Surrogate-model predictions for possibly hypothetical materials:

K2Zr2Cr2Sn2O15 [P-1], at 300 K by ML-r²SCAN → monoisotopic lattice thermal conductivity 1.02 W/mK
MnAlSbO5 [Pbam], for T = 300 K by ML-r2SCAN+U → monoisotopic lattice thermal conductivity 8.6 W/mK
HgZn3Se4 [I-42m], temperature: 300 by ML-r²SCAN → Tr(κ_L)/3 of the isotopically pure material at room temperature (BTE, r2SCAN functional) 2.83 W/mK
Rb12V2P4O21 [P-3m1], for T = 300 K by ML-r²SCAN → monoisotopic lattice thermal conductivity 0.52 W/mK
Sr2MnAs2 [Cmc21] by ML-r²SCAN → Tr(κ_L)/3 of the isotopically pure material at room temperature (BTE, r2SCAN functional) 2.48 W/mK
MgBe4Te4Se [R3m], temperature: 300 by ML-r²SCAN → Tr(κ_L)/3 of the isotopically pure material at room temperature (BTE, r2SCAN functional) 35 W/mK
Rb2LiLuSb2 [Ibam], at 300 K by ML-r2SCAN+rVV10 → monoisotopic lattice thermal conductivity 1.47 W/mK
NaSc2Ta6N15 [Cmcm], at 300 K by ML-r²SCAN → monoisotopic lattice thermal conductivity 5.0 W/mK